Surrogate-model predictions for possibly hypothetical materials (not simulated directly).

ML-r²SCAN with HSE06 band edges run on Ba₂Sn₄O₉F₂ (space group C2/m, no. 12), V_Sn defect (remark: further charges may be stable) finished: (-1/0) acceptor level above the valence band = 2.07 eV
ML-r²SCAN with HSE06 band edges run on BeGeAs₂ (space group I4̄2d, no. 122), V_Be defect (remark: further charges may be stable) finished: (-1/0) acceptor level above the valence band = 0.20 eV